According to ML-r2SCAN meta-GGA, LaHoB2N4 (01-12) (R32) has a surface energy per unit area of 1.41 J m⁻².

According to ML-r2SCAN+rVV10, SrIn5 (11-21) (P6/mmm) has a surface energy per unit area of 0.52 J m⁻².

At the ML-r2SCAN meta-GGA level, the (213) surface of Ti2Re (I4/mmm) shows a surface energy per unit area of 2.42 J m⁻².

At the ML-r2SCAN meta-GGA level, the (110) surface of Y18Sb3Pt3O40 (P42/m) shows a surface energy per unit area of 1.37 J m⁻².